These calculated values have been blurred a little, so none is exact

{"formula": "low quartz (SiO2)", "case": "C_O-H_i pair", "xc": "approximate HSE06", "0/-1 level relative to the VBM [eV]": 5.03}
{"formula": "HfO2", "sg": "Pca21", "case": "Ta-on-Hf substitution and substitutional Zr on the Hf site side by side", "xc": "approximate HSE06", "E_B (neutral) [eV]": -0.08}
{"formula": "wurtzite GaN", "case": "single N vacancy in the first coordination shell of the Cd-on-Ga substitution", "xc": "approximate HSE06", "binding energy (positive if they attract) (Fermi level at the conduction band's bottom) [eV]": 1.36}
{"formula": "3C-SiC", "case": "nearest-neighbour configuration of substitutional N on the C site and one P atom in place of a host Si atom", "xc": "approximate HSE06", "binding energy (positive if they attract) (N_C(+1) + P_Si(+1) → N_C–P_Si(+2)) [eV]": -0.86}
{"formula": "monoclinic ZrO2", "case": "Mg_Zr-Sr_Zr complex", "xc": "approximate HSE06", "remark": "the host may rearrange around Mg_Zr–Sr_Zr(0); the host may rearrange around Sr_Zr(0)", "neutral binding energy [eV]": 0.86}
{"formula": "zinc-blende InP", "case": "H atom at an interstitial site beside Si substituting for In", "xc": "approximate HSE06", "energy lowering upon pairing, Si_In(+1) + H_i(+1) → Si_In–H_i(+2) [eV]": 0.02}
{"formula": "cubic GaSb", "case": "interstitial H", "xc": "approximate HSE06", "remark": "the host may rearrange around H_i(-1)", "thermodynamic +1/-1 level above the valence band [eV]": 0.5}
{"formula": "rutile SnO2", "case": "vacant O site with the Zn-on-Sn substitution as its nearest neighbour", "xc": "approximate HSE06", "neutral binding energy [eV]": 5.44}